Estimated by a model fitted to DFT

With ML-predicted HSE06, we obtain for Sn in place of one Hf atom beside substitutional Cu on the Hf sublattice in o-HfO2 (Pca21) (remark: shallow levels aren't counted) a -2/-3 ionization level above the VBM of 2.88 eV.
With ML-estimated HSE06, we obtain for As on the Ga site paired with N in place of one Ga atom in wurtzite GaN (remark: shallow levels aren't counted) a +1/0 level relative to the VBM of 2.62 eV.